Surrogate-model predictions

Compound	Symmetry	System	Theory	Remark	Result
monoclinic ZrO2	-	Be_Zr-Sr_Zr complex	ML-HSE06	shallow levels aren't counted	0/-2 charge-state transition energy above the VBM 1.36 eV
wurtzite GaN	-	Si on N's site next to W on Ga's site	surrogate HSE06	-	neutral complex dissociation energy 2.85 eV
polar orthorhombic HfO2	-	nearest-neighbor pair of an O_i interstitial and Ba on the Hf site	surrogate HSE06	-	neutral complex dissociation energy 1.45 eV
SiC	F-43m	0 state of Mn(i), 3C	ML-r2SCAN	-	long-range migration barrier 2.13 eV